These calculated values have been blurred a little, so none is exact

When F on O's site next to interstitial N in monoclinic HfO2 (P21/c) is calculated with approximate HSE06 hybrid DFT (remark: F_O–N_i can rearrange into a lower defect; N_i can rearrange into a lower defect), the pair binding energy (F(O)• + N(i)• ⇌ (F(O)-N(i))••, positive = bound) is 0.02 eV.
We ran approximate HSE06 hybrid DFT on La on Zr's site next to Sr on Hf's site in HfZrO4 (Pc) (an ordered alloy) (remark: the host may rearrange around La_Zr–Sr_Hf(+2); the host may rearrange around La_Zr(+2); the host may rearrange around Sr_Hf(+2)) and found that its pair binding energy (Fermi level at the host's own trapped hole's level, positive = bound) is 0.28 eV.
When a F-for-O substitution complexed with a Zr-for-Si substitution (F(O)–Zr(Si)) in α-quartz silica is calculated with approximate HSE06 hybrid DFT, the pair binding energy (F(O)′ + Zr(Si)× ⇌ (F(O)-Zr(Si))′, positive = bound) is 0.56 eV.
We ran approximate HSE06 hybrid DFT on a Ca-for-Zr substitution complexed with a Ca-for-Zr substitution (Ca(Zr)–Ca(Zr)) in monoclinic zirconia (P2_1/c, #14) and found that its pair binding energy (Ca(Zr)′′ + Ca(Zr)′′ ⇌ (Ca(Zr)-Ca(Zr))′′′′, positive = bound) is -0.59 eV.